Estimated by a model fitted to DFT

Crystal; Space group; Case; Theory; Remark; Result
β-Ga2O3; -; complex of tungsten at a gallium site and a manganese interstitial; ML-HSE06; shallow levels aren't counted; +2/+1 ionization level above the VBM 2.93 eV
cubic diamond (C); -; 1NN complex of La on the C sublattice with a single Si atom replacing C; ML-predicted HSE06; shallow levels aren't counted; thermodynamic +2/+1 level above the valence band 0.03 eV
HfZrO4; Pc; Sc substituting for Zr and Al substituting for Zr on neighbouring sites, an ordered alloy; estimated HSE06; shallow levels aren't counted; 0/-2 level, VBM-referenced 1.5 eV
tetragonal strontium titanium oxide; -; Ca substituting for Sr paired with vanadium at an interstitial site; estimated DFT-HSE06; shallow levels aren't counted; (+/0) donor level above the valence band 3 eV
monoclinic ZrO2; -; vacancy left by a missing Zr atom in the first coordination shell of Mn occupying one Zr site; surrogate HSE06; shallow levels aren't counted; transition level for -4/-5 relative to the VBM 2.81 eV
hexagonal La2O3; P-3m1; substitutional Ge on the La site paired with Ta on the La sublattice at nearest-neighbour distance; estimated HSE06; shallow levels aren't counted; transition level above valence band (-1/-2) 4.52 eV
α-quartz GeO2; P3121; S replacing an O atom next to Se in place of one O atom; estimated HSE06; shallow levels aren't counted; transition level above valence band (+2/+1) 2.01 eV
β-Si3N4; -; gallium replacing a silicon atom paired with a vacant silicon site; ML-HSE06; shallow levels aren't counted; transition level above valence band (-4/-5) 3.94 eV
theta-Al2O3; C2/m; Mn_i defect adjacent to the C_Al substitutional defect; ML-estimated HSE06; shallow levels aren't counted; ε(+1/0) referenced to the valence band edge 3.9 eV
4H-SiC; P63mc; nearest-neighbor pair of a Cr_i interstitial and chlorine replacing a carbon atom; surrogate HSE06; shallow levels aren't counted; location of ε(+1/0) above the valence band edge 2.44 eV
wurtzite AlN; P63mc; K on Al's site next to Ti on Al's site; estimated HSE06; shallow levels aren't counted; transition level above valence band (0/-1) 1.5 eV
2H-MoS2; P63/mmc; Ag_Mo-Hf_Mo complex; estimated HSE06; shallow levels aren't counted; ε(0/-1) above the valence band maximum 0.07 eV
α-quartz SiO2; -; vacancy of Si next to interstitial H; estimated HSE06; shallow levels aren't counted; energy of the +1/0 transition above the valence band top 2.2 eV